1. BaAgScPo2O (Cmcm): ML-r2SCAN+rVV10 12 component of the elastic stiffness tensor in Voigt notation 35 GPa